Estimates from a network trained on simulations for real and hypothetical materials (not simulated directly).

With ML-r²SCAN, we obtain for a dilute Rh dopant in bcc Nb a heat of solution from its element of -1.4 eV. With ML-r²SCAN, we obtain for a dilute Mo dopant in Zr (Pm-3n, no. 223) a heat of solution from its element of 0.9 eV. With ML-r²SCAN, we obtain for a dilute Fe dopant in β-Ca a heat of solution from its element of 1.3 eV. With ML-r²SCAN, we obtain for a dilute Sn dopant in body-centered tetragonal In a heat of solution from its element of 0.4 eV.